Surrogate-model predictions

compound  method  remark  interfacial work of separation [J/m^2]
P6$_3$/mcm Ta$_5$N$_6$(0001) deposited on R$\bar{3}$m NaRhO$_2$(0001)  estimated r²SCAN+rVV10  this method failed a lab check: work of separation  0.71
I4/mmm Hf3Te2(001) on Pnma GeS(100)  estimated r²SCAN+rVV10  this method failed a lab check: work of separation  0.33
P2$_1$/c zirconia(11$\bar{1}$) deposited on Fm$\bar{3}$m cadmium oxide (100)  estimated r²SCAN+rVV10  -  1.13
Fd$\bar{3}$m bismuth iridate (110) deposited on P$\bar{3}$m1 magnesium iodide (0001)  estimated r²SCAN+rVV10  this method failed a lab check: work of separation  0.4
F$\bar{4}$3m cadmium telluride (110) deposited on Pnma antimony selenide (100)  estimated r²SCAN+rVV10  -  0.21
Pnma trinickel boride (011) deposited on Cmcm chromium monoboride (010)  estimated r²SCAN+rVV10  -  4.74
Pmn21 Cu3PSe4(010) on P63mc ZnS(10-10) [4H polytype]  estimated r²SCAN+rVV10  -  0.55
P4/nmm BaHfN2(001) on C2/m Al2O3(100)  estimated r²SCAN+rVV10  -  0.71
P6$_3$/mmc zirconium(0001) deposited on Fm$\bar{3}$m tantalum nitride (100)  estimated r²SCAN+rVV10  -  3.53
I4/mmm titanium trialuminide (001) deposited on Fm$\bar{3}$m indium monotelluride (100)  estimated r²SCAN+rVV10  -  1.74
Mo(110) on MoO3(100) (molybdite structure)  estimated r²SCAN+rVV10  this method failed a lab check: a work of adhesion's change between two substrates  2.45
P6$_3$/mmc chromium antimonide (0001) deposited on Pnnm chromium tetraboride (001)  estimated r²SCAN+rVV10  -  3.06